Note: every value here is a machine-learned estimate of the named method's result; none was calculated or measured. Some random noise has been added.

The value we adopt for the estimated HSE06 trapping energy (energy released when the neutral cluster binds one more neutral interstitial) of the complex formed when interstitial O joins a vacancy whose nearest neighbours include three S in Si is about 0.67 eV.
Checked the estimated HSE06 neutral-pair binding energy (positive when the pair is more stable than its separate neutral parts) for a substitutional vanadium atom and Cd at a site normally held by Si side by side in Si (Fd-3m) and got 1.4 eV.
Note that the estimated HSE06 binding energy (cost of moving the two defects far apart, all species neutral) for a substitutional Zr atom adjacent to the Al interstitial in Ge (Fd-3m) is 3.39 eV.
For the defect in silicon made by adding Cu at an interstitial site to a single SV defect, estimated HSE06 gives the interstitial detachment energy (cost of moving the added interstitial far from the cluster, all species neutral) as 3.6 eV.
In the estimated HSE06 description of SiGe (F-43m) containing the Sc interstitial and Co substituting for Ge as nearest neighbours, the defect-pair binding energy (all species neutral, positive for attraction) is 2.4 eV.
Estimated HSE06 predicts the capture energy (drop in energy on adding one neutral interstitial to the neutral cluster) for one Pt atom in an interstitial position added to a vacancy decorated with two Ga on adjacent substitutional sites in germanium to be about 4.0 eV.
